Estimates, from a fitted model

Columns: ML-estimated polycrystalline bulk modulus [GPa]; ML-estimated formation enthalpy [eV atom⁻¹]; ML-estimated modulus of rigidity [GPa]; ML-estimated thermal conductivity [W/(m K)]
Cd3H6Nb2O15Zn4, 89 -1.73 31 1.3
AlO6Pr3, 136 -3.68 58 2.6
InPrSb, 56 -0.89 28 10
B2CdO4, 159 -2.36 64 6.7
FPd, 88 -0.97 24 31
CoFe1.79Cr0.21O4, 182 -1.69 62 6.6
As3CsHf2O12, 56 -2.40 37 3.5
Ga0.26Mn0.74, 90 -0.18 62 10
Ti2AlC0.6N0.4, 153 -0.93 120 31
Al6BaBi2O16Sc2, 120 -3.07 59 2.2
Ir0.12Rh0.88 (Fm-3m), 277 0.00 160 130
CdFe2Se7Sm2, 57 -1.18 23 1.2
Nb3RuO9, 198 -2.50 80 3.2
AlAsB, 94 -0.29 63 16
BaO2Rb2, 33.5 -1.87 14 1.3
Ca2F8Rb2Sr, 48.5 -3.82 24 1.6
NiO6Si2Zn, 142 -2.51 76 4.3
CePt3Si0.3Ge0.7, 137 -0.99 54 4.6
O2YZn, 120 -2.87 47 4.8
Ca2O5W, 105 -2.95 55 2.5
BaFeGe2O6, 89 -2.21 39 2.3
Ga3Sn4, 51 -0.05 26 18
Ga3RuTb10, 56 -0.44 29 0.8
MgTi4Mn4O13, 173 -2.87 73 3.1